crystal & symmetry & case & method & remark & (0/1-) defect level above the top of the valence band [eV] \\
\hline
As4GeMg2Si & #82 & Mg vacancy defect (VMg) & ML-DFT-HSE06 & further charges may be stable & 0.40 \\
Al2S6Zn3 & #146 & Zn vacancy defect (VZn) & ML-r2SCAN+rVV10 with HSE06 band edges & further charges may be stable & 1.18 \\
CuInS4Si & #82 & Mg substitutional on In (MgIn) & ML-r2SCAN with HSE06 band edges & further charges may be stable & 0.51 \\
GeS4Si & #82 & Mn substitutional on Ge (MnGe) & ML-DFT-HSE06 & further charges may be stable & 1.15 \\